ML-r²SCAN+rVV10 predicts that CuSe5 (#9) has a ρ_0 × λ of 51.2 ×10⁻¹⁶ Ω m².

ML-r2SCAN gives ordered Nb3Al1.5Ga0.5Fe3 (#10) a ρ_0 × λ of 29.5 ×10⁻¹⁶ Ω m².